compound  symmetry  functional  Pugh ratio (K/G)
TiMnAl4V6Ir4  I4/m  ML-r2SCAN  1.85
Y9Si12Ni12Te6Mo4  P-6m2  ML-r2SCAN  1.84
CuPt5  Cmmm  ML-r2SCAN  3.25
PbHf2O2  I4/mmm  ML-r2SCAN  2.52
Ba6PdAu  R-3  ML-r2SCAN  1.82
Ba4Ru3In  P4/mmm  ML-r2SCAN  2.35
Ag4Al3  I4/mmm  ML-r2SCAN  3.00
AlAs3O9  P21/c  ML-r2SCAN  1.38
CaZnSi2As4  P-1  ML-r2SCAN  1.87
BaRh2P4  I4/mmm  ML-r2SCAN  2.15
Sc2Mn3NbCu4Si2Ge2  P1  ML-r2SCAN  1.74
ZrRu3B2  P6/mmm  ML-r2SCAN  2.17
Mn2CrTc3(PO4)6  R3  ML-r2SCAN+U  2.37
Ca8Zn2P  C2/m  ML-r2SCAN  1.98
LiBaSb  P63/mmc  ML-r2SCAN+rVV10  1.32
ZrNiIrGa2  I4mm  ML-r2SCAN  2.76
Ga10Cu8NiAg  Cm  ML-r2SCAN  2.66
Y2Ge3Te6  R-3m  ML-r2SCAN+rVV10  1.49
CsAg2CuS2  Cm  ML-r2SCAN+rVV10  2.73
Y2MgSc3Ga2C2  P-43m  ML-r2SCAN  1.36
Nd6Y23Si  Fm-3m  ML-r2SCAN  1.71
CaNiP4O12  C2/c  ML-r2SCAN+U  1.65
EuOs2Ge2  I4/mmm  ML-r2SCAN  1.83
Cu4PS3  I4/mmm  ML-r2SCAN  2.72